Properties predicted by machine learning for known or invented materials (not first-principles results)

| formula | method | remark | static dielectric constant |
|---|---|---|---|
| amorphous Nb59Co19Ca13Si9 oxide | ML-DFT-r2SCAN | a learned potential made the glass | 17.9 |
| amorphous Zr22.3Ge11O66.7 | ML-DFT-r2SCAN | a learned potential made the glass | 17.2 |
| melt-quenched amorphous Sb4Si19Te77 | ML-DFT-r2SCAN | a learned potential made the glass | 18.7 |
| amorphous Sc23.2Y16.8O60 | ML-DFT-r2SCAN | a learned potential made the glass | 19.6 |